Predictions of a model fitted to DFT for possibly hypothetical materials.

crystal  symmetry  functional  predicted band gap [eV]
Cs2K4Ga12Si3P18  No. 5  ML-HSE  1.69
Ca2ZnSbAs  P21/m  ML-HSE  0.84
Ca2Ni6SiC  R-3m  ML-HSE  0.00
Li2CeTe3O12  R-3m  ML-HSE  3.44
WSeTe2Cl  No. 136  ML-HSE  0.66
K27Na5Si32  No. 1  ML-HSE  1.96
C14H14N4O2  No. 1  ML-HSE  3.74
V6AuSn  No. 38  ML-HSE  0.00
Ca3AlP3  No. 64  ML-HSE  1.81
PtSbTe  No. 31  ML-HSE  0.00
Ba3MoN4  Pbca  ML-HSE  2.93
BaSrCoO4  No. 11  ML-HSE  3.25